Estimates, from a fitted model

Columns: ML-estimated Debye temperature [K]; ML-estimated modulus of compression [GPa]; ML-estimated formation enthalpy [eV per atom]
IrNdSn2 (Immm) | 220, 103, -0.73
CaMgO6Te | 500, 117, -2.18
CuLaSi3 | 420, 101, -0.52
InPt2Zr5 | 230, 131, -0.78
CdF4 | 240, 30.8, -1.39
Mg4Pd7Sb6 (Im-3m) | 210, 92, -0.61
Cr4Cu3LiO12 | 620, 195, -1.70
ruthenium(II) bromide (RuBr2) | 160, 23.0, -0.47
Nb0.91Hf0.09 | 250, 166, -0.04
As2PtY | 260, 116, -1.01
Pd0.48W0.52 | 370, 268, -0.03
Rh6W6C | 380, 352, -0.18
RhTa | 310, 244, -0.49
AsPtY | 260, 121, -1.26
Ag2SnHgS4 | 180, 49.3, -0.30
Hf0.05Ti0.95 | 370, 105, -0.03
ErLu2Cd6Fe2 | 220, 80, -0.22
NF5 | 170, 5.7, -0.68
V2TeP2 | 390, 94, -0.65
Co6Ni4Pt3Tb6Y6 | 230, 86, -0.52
TlNbPS4 (Pna21) | 200, 24.0, -0.70
CaMo2P2 | 390, 113, -0.81
Fe2.64Ge0.95Si0.05Se2 | 260, 54, -0.30
Mo7Zr3 | 370, 204, -0.06
FeS4Y2 | 310, 74, -1.83
Cu4MgMn | 320, 104, -0.06
C20CdMo4 | 680, 196, 0.12
HfMg | 260, 66, -0.01
Pd3F | 260, 152, -0.52
Mo2.13Re2.87Si3 | 350, 269, -0.36
MoRhSb3 | 250, 111, -0.27
Ce9Sb15TiZr2 | 230, 67, -1.12